A machine-learned model estimated all of the following values to approximate the stated functional; they are not calculations or measurements. Some random noise has been added.

Estimated HSE | substitutional bismuth complexed with substitutional molybdenum in silicon-I | complex binding energy for neutral pair from neutral constituents (positive means attraction) | 1.7 eV
For an overlayer of Pb(001) on Ti2N(111) (anti-rutile structure) with silicon at 10.4 atoms per nm² at the buried interface (remark: not checked against measurements), we find the estimated r²SCAN separation energy per unit area (after relaxation, impurity kept on the side that minimizes the energy) to be 0.7 J m⁻².
Estimated HSE puts the E_bind for neutral defects (positive means attraction) for the Au_{Si}–W_{Si} pair in silicon at about 0.6 eV.
Estimated pair dissociation energy (energy needed to split the neutral pair into isolated neutral defects) for an added cobalt atom on top of the layer paired with substitutional antimony on the Se site at nearest-neighbour distance in single-layer WSe2 (estimated HSE): 1.89 eV.
For reference, the estimated r²SCAN relaxed separation work for Al(111) bonded to LiF(001) (rock salt structure) with carbon at an areal density of 8.1 nm^-2 in between (remark: not checked against measurements) is 0.4 J m⁻².
Density functional theory with estimated r2SCAN+rVV10 puts the impurity-modified work of separation for Y(0001) on Ta-ended Ta2B(001) (CuAl2 structure) with carbon at 3.7 atoms per nm² between them (remark: this method has passed no lab check, and failed one on pairs that react) at 3.4 J m⁻².
Next is Mo(110) on TaN-ended Ta2N(11-21) (ε-Fe2N structure) with titanium at 0.38 monolayer coverage between them (remark: this method has passed no lab check, and failed one on pairs that react), where estimated r2SCAN+rVV10 puts the relaxed adhesion energy (work per area to split the interface, minimized over which surface keeps the impurity) at 4.1 J m⁻².
For reference, the estimated HSE pair binding energy (neutral pair from neutral constituents, positive means attraction) for Ag on Ge's site next to interstitial Ta in zinc-blende SiGe (F-43m, an ordered alloy) is about 2.0 eV.
When the complex formed when interstitial hydrogen joins a cluster of four Mg substituted next to a vacancy in diamond cubic Si (Fd-3m) (remark: all defects neutral) is treated with estimated HSE, the binding energy of the added interstitial is about 3.0 eV.
The table lists the estimated HSE binding energy (neutral defects, positive if bound) for Cr at an interstitial site paired with H at an interstitial site in diamond cubic Si (Fd-3m, cubic) as about 1.3 eV.
For an interface holding oxygen impurities at 3.1e14 cm⁻² between NiAl(110) and Mo2C(111) (ζ-Fe2N structure) (remark: not checked against measurements), the separation energy per unit area (after relaxation, impurity kept on the side that minimizes the energy) at the estimated r²SCAN level of theory is 1.71 J m⁻².
Estimated association energy for neutral pair from neutral constituents (isolated defects minus complex) for a pair made of an antimony substitutional on oxygen and a bismuth substitutional on magnesium in B1 magnesium oxide (estimated HSE): about 4.5 eV.
Question: For the Se–Mo complex (Se_Si–Mo_Si) in diamond cubic Si (Fd-3m, No. 227), what is the binding energy (positive means attraction) for neutral pair from neutral constituents in estimated HSE? Answer: about 2.0 eV.
As for AgMg(110) on N-ended Ta2N(11-21) (ε-Fe2N structure) with silicon at 3.9 atoms per nm² trapped beneath the film (remark: not checked against measurements), the separation energy per unit area (after relaxation, impurity kept on the side that minimizes the energy) with estimated r²SCAN comes out at 1.6 J m⁻².
The estimated HSE functional places the binding energy (positive if they attract) (between neutral defects) for a Be–vacancy defect pair (Be_Ge–Va_Si) in zinc-blende Si₀.₅Ge₀.₅ (F-43m, ordered alloy) at 1.1 eV.
